Estimated by a model fitted to DFT

gallium nitride (GaN), defect pair of an interstitial Fe atom and an interstitial K atom | ML-estimated HSE | binding energy (positive if they attract) (Fe_i(+2) + K_i(+1) → Fe_i–K_i(+3)) -0.65 eV
4H-SiC (space group P63mc), Ru on Si's site next to Ti on Si's site | ML-predicted HSE | binding energy (positive if they attract) (Fermi level at the valence band's top) 0.11 eV
monoclinic ordered Hf0.5Zr0.5O2 (space group Pc), defect pair of Ga incorporated on the Hf sublattice and interstitial O, atomically ordered alloy | estimated HSE | binding energy (positive if they attract) (between neutral defects) 0.85 eV
ferroelectric orthorhombic hafnium oxide, defect pair of Sr incorporated on the Hf sublattice and W incorporated on the Hf sublattice | estimated HSE | binding energy (positive if they attract) (between neutral defects) 5.13 eV
silicon (Si), defect pair of a substitutional Zn impurity and an interstitial Mn atom | ML-estimated HSE | binding energy (positive if they attract) (between neutral defects) 2.65 eV
alpha-quartz silica (space group P3_221), defect pair of Al incorporated on the Si sublattice and interstitial O | ML-estimated HSE | binding energy (positive if they attract) (Al_Si(-1) + O_i(-2) → Al_Si–O_i(-3)) -1.47 eV
aluminum nitride (AlN), defect pair of Cl incorporated on the N sublattice and an interstitial H atom | ML-predicted HSE | binding energy (positive if they attract) (Cl_N(+2) + H_i(+1) → Cl_N–H_i(+3)) -0.85 eV
monoclinic ZrO2 (space group P21/c), W on Zr's site next to interstitial H | surrogate HSE | binding energy (positive if they attract) (between neutral defects) 1.61 eV
sapphire (alumina), defect pair of the O vacancy and an interstitial Cu atom | estimated HSE | binding energy (positive if they attract) (v_O(0) + Cu_i(-1) → v_O–Cu_i(-1)) 2.73 eV